Machine-learning estimates, not calculations

{"formula": "MgO2H2(0001)/KMgF3(100)", "xc": "ML-estimated r2SCAN+rVV10", "work of separation [J m-2]": 0.37}
{"formula": "LaCu2(0001)/ScGe(001)", "xc": "ML-estimated r2SCAN+rVV10", "work of separation [J m-2]": 2.38}
{"formula": "WC(10-10)/CuAu3(111)", "xc": "ML-estimated r2SCAN+rVV10", "work of separation [J m-2]": 2.5}
{"formula": "P21/m Nb2Se3(10-1) on P-3m1 AgScSe2(0001)", "xc": "ML-estimated r2SCAN+rVV10", "remark": "this method failed a lab check: work of separation", "work of separation [J m-2]": 0.66}
{"formula": "hexagonal NbN(10-11)/BaMg2P2(0001)", "xc": "ML-estimated r2SCAN+rVV10", "remark": "this method failed a lab check: work of separation", "work of separation [J m-2]": 2.25}
{"formula": "PbSe(100)/YNiSb(100)", "xc": "ML-estimated r2SCAN+rVV10", "work of separation [J m-2]": 1.68}
{"formula": "Nb(110)–Fe2P-type Pd2Si(0001) interface", "xc": "ML-estimated r2SCAN+rVV10", "remark": "this method has passed no lab check, and failed one on pairs that react", "work of separation [J m-2]": 3.76}
{"formula": "Co(0001)–anti-anatase-type Mo2N(100) interface", "xc": "ML-estimated r2SCAN+rVV10", "remark": "this method has passed no lab check, and failed one on pairs that react", "work of separation [J m-2]": 3.74}
{"formula": "TiGe2(111)/SrS2(100)", "xc": "ML-estimated r2SCAN+rVV10", "remark": "this method failed a lab check: work of separation", "work of separation [J m-2]": 0.83}
{"formula": "TmAu(100)/TiRe(110)", "xc": "ML-estimated r2SCAN+rVV10", "work of separation [J m-2]": 3.49}
{"formula": "LiC(101)/CuGaS2(101)", "xc": "ML-estimated r2SCAN+rVV10", "work of separation [J m-2]": 0.52}
{"formula": "InI(010)/cubic SrZrO3(100)", "xc": "ML-estimated r2SCAN+rVV10", "work of separation [J m-2]": 0.6}
{"formula": "Cu2O(111)/Ba2CaWO6(101)", "xc": "ML-estimated r2SCAN+rVV10", "work of separation [J m-2]": 1.12}
{"formula": "PrB6(111)/V3Sb(111)", "xc": "ML-estimated r2SCAN+rVV10", "work of separation [J m-2]": 2.95}
{"formula": "ZrS(001)/Cu3Au(100)", "xc": "ML-estimated r2SCAN+rVV10", "work of separation [J m-2]": 1.64}
{"formula": "Nb3Au(100)/Ti2GaN(0001)", "xc": "ML-estimated r2SCAN+rVV10", "work of separation [J m-2]": 4.68}
{"formula": "Li(110)–V-terminated A15-type V3Si(111) interface", "xc": "ML-estimated r2SCAN+rVV10", "remark": "this method has passed no lab check, and failed one on pairs that react", "work of separation [J m-2]": 2.14}
{"formula": "TaGe2(10-10)/trigonal SiO2(10-11)", "xc": "ML-estimated r2SCAN+rVV10", "remark": "this method failed a lab check: work of separation", "work of separation [J m-2]": 2.4}
{"formula": "Cr5B3(001)/Ru(10-10)", "xc": "ML-estimated r2SCAN+rVV10", "work of separation [J m-2]": 6.29}
{"formula": "Fm-3m PrH2(110) on Pm-3n W(110)", "xc": "ML-estimated r2SCAN+rVV10", "work of separation [J m-2]": 2.7}
{"formula": "P6/mmm HfB2(0001) on P63/mmc Zn(0001)", "xc": "ML-estimated r2SCAN+rVV10", "work of separation [J m-2]": 3.42}
{"formula": "InGaN2(100) [wurtzite (11-20)]/ZnO(11-20)", "xc": "ML-estimated r2SCAN+rVV10", "work of separation [J m-2]": 3.43}
{"formula": "RuSi(100)/AuBr(001)", "xc": "ML-estimated r2SCAN+rVV10", "work of separation [J m-2]": 0.67}
{"formula": "Fd-3m NdPt2(110) on P-62m TaN(10-11)", "xc": "ML-estimated r2SCAN+rVV10", "work of separation [J m-2]": 2.92}
{"formula": "P63/mcm Zr5Si3(10-10) on P41212 MgAs4(101)", "xc": "ML-estimated r2SCAN+rVV10", "remark": "this method failed a lab check: work of separation", "work of separation [J m-2]": 2.43}
{"formula": "NbP(001)/MnAl(201)", "xc": "ML-estimated r2SCAN+rVV10", "work of separation [J m-2]": 3.78}
{"formula": "BeO(11-20)/GeF2(011)", "xc": "ML-estimated r2SCAN+rVV10", "work of separation [J m-2]": 0.79}
{"formula": "TbMg(100)/Na3OCl(100)", "xc": "ML-estimated r2SCAN+rVV10", "remark": "this method failed a lab check: work of separation", "work of separation [J m-2]": 2.04}
{"formula": "TiAl(101)/Ta2GaC(0001)", "xc": "ML-estimated r2SCAN+rVV10", "work of separation [J m-2]": 4.59}
{"formula": "Co2AlSi2(0001)/TaAs(103)", "xc": "ML-estimated r2SCAN+rVV10", "work of separation [J m-2]": 1.94}
{"formula": "WN(0001)/LiC(101)", "xc": "ML-estimated r2SCAN+rVV10", "remark": "this method failed a lab check: work of separation", "work of separation [J m-2]": 2.67}
{"formula": "PrMg2(100)/TiN(100)", "xc": "ML-estimated r2SCAN+rVV10", "work of separation [J m-2]": 1.8}